Output of a DFT surrogate for known or invented materials (not first-principles results)

ML-r2SCAN+rVV10 predicts that BL GeP2S6 (remark: this method failed a lab check) has a work of separation of 0.259 J/m².

ML-r2SCAN+rVV10 predicts that BL TaSnHf5 (remark: this method failed a lab check) has a work of separation of 0.406 J/m².

ML-r2SCAN+rVV10 gives bilayer Nb3WSe8 (remark: this method failed a lab check) a work of separation of 0.371 J/m².

ML-r2SCAN+rVV10 gives BL TiF4 (remark: this method failed a lab check) a work of separation of 0.304 J/m².

ML-r2SCAN+rVV10 gives BL PtTeSe (remark: this method failed a lab check) a work of separation of 0.387 J/m².

ML-r2SCAN+rVV10 predicts that BL CoC4N2H4Cl2 (remark: this method failed a lab check) has a work of separation of 0.299 J/m².

ML-r2SCAN+rVV10 gives bilayer ZnC2NH2Br (remark: this method failed a lab check) a work of separation of 0.248 J/m².

ML-r2SCAN+rVV10 gives BL ScNaP2Se6 (remark: this method failed a lab check) a work of separation of 0.234 J/m².

ML-r2SCAN+rVV10 gives BL BiCl2 (remark: this method failed a lab check) a work of separation of 0.200 J/m².

ML-r2SCAN+rVV10 gives BL CrO2Cl2 (remark: this method failed a lab check) a work of separation of 0.186 J/m².

ML-r2SCAN+rVV10 gives BL Nb2PdTe6 (remark: this method failed a lab check) a work of separation of 0.360 J/m².

ML-r2SCAN+rVV10 predicts that BL CrO2Br2 (remark: this method failed a lab check) has a work of separation of 0.210 J/m².